crystal, space group, case, functional, remark, result
Ag2CdS2 (silver cadmium sulfide), P2_1/c, "neutral vacancy on the Ag sublattice, Ag-rich growth conditions", ML-r²SCAN+rVV10, -, E_f 0.75 eV
CuSbOSe, Aem2, -, ML-HSE06, -, estimated bandgap 1.38 eV
ordered SnSe0.75S0.25, Pm, "As substituting for S, under the most favorable growth conditions for the defect", ML-r²SCAN+rVV10 with HSE06 band edges, further charges may be stable, formation energy for EF in the middle of the band gap 0.31 eV
Lu6Mn3Te2SeO18, P21/c, -, ML-HSE06, -, estimated bandgap 2.69 eV